compound & space group & system & method & remark & result \\
\hline
a-(ZnO)0.788(La2O3)0.212 & - & - & ML-r²SCAN+rVV10 & a learned potential made the glass & volumetric mass density 5.9 g/cm³ \\
Na2Al2Fe3Se8 & I-4 & at T = 300 K & ML-DFT-r2SCAN & - & lattice thermal conductivity without isotope scattering 1.2 W/m·K \\
Fm-3m LiH(100) on C2/m Lu2Si2O7(110) & - & - & ML-r²SCAN+rVV10 & this method failed a lab check & work of separation (WoS) 0.9 J m⁻² \\
amorphous Al69Ga17In14 oxide & - & - & ML-r²SCAN+rVV10 & a learned potential made the glass & energy of formation -2.8 eV/atom \\